RuAsP (space group P2₁2₁2₁) | ML-r²SCAN | ε_∞ 19.6
Zn₄SiN₄ (space group I4̄) | ML-r²SCAN | ε_∞ 6.05
Gd₃YO₆ (space group Ia3̄) | ML-HSE06, on the structure from r2SCAN | ε_∞ 3.68
Ba₃IrCl₆ (space group P2₁/c) | ML-HSE | ε_∞ 3.36